The numbers that follow are not calculations or measurements: all are machine-learned estimates of what the specified method would give. Some random noise has been added.

In the ML-r2SCAN description of W(110) bonded to TiN(110) (rock salt structure) with an amount of Cl equivalent to 0.77 ML in between (remark: not checked against measurements), the interfacial work of separation (both surfaces relaxed, impurity retained by the one that binds it more strongly) is about 1.75 J/m².
Using ML-HSE06, we find that the pair binding energy (energy of the isolated neutral defects minus that of the neutral pair) for a pair of adjacent defects in Ge (Fd-3m) comprising a single As atom replacing Ge and a substitutional Mg atom is 2.2 eV.
The ML-HSE06 prediction for the binding energy (drop in energy from two distant neutral defects to one neutral pair) of a defect pair in bulk hexagonal BN with a single S interstitial next to substitutional Be on the B site is 2.3 eV.
Checked the ML-r2SCAN+rVV10 interfacial work of separation (both surfaces relaxed, impurity retained by the one that binds it more strongly) for Os(0001) deposited over S at an areal density of 4.1 nm^-2 on PbF2(110) (fluorite structure) (remark: this method failed a lab check: a work of adhesion's change between two substrates) and got 0.3 J/m2.
ML-r2SCAN predicts the work of adhesion (energy per area to part the interface into relaxed surfaces, leaving the impurity where the energy is lower) for the In(101)/B-type pentoxide-type Ta2O5(111) interface after the addition of 11.0 atoms of F per square nanometre (remark: not checked against measurements) to be 1.02 J/m2.
Using ML-HSE06, we find that the pair binding energy (neutral charge states, negative if unbound) for the nearest-neighbour configuration of a single Mn atom replacing Ge and the Mn interstitial in SiGe, ordered as zinc blende (the real alloy is random) is 2.0 eV.
The binding energy (separated minus paired, all defects neutral) that ML-HSE06 assigns to the nearest-neighbour configuration of Y on a host lattice site and a substitutional Ni atom in Si (Fd-3m) is about 2.16 eV.
For an interstitial N atom at the interface between amorphous Tm0.9Zn0.1O1.45 and Ge(001) (remark: an idealized interface; a learned potential made the glass), the bulk-to-interface segregation energy at the ML-r2SCAN level of theory is about -1.06 eV.
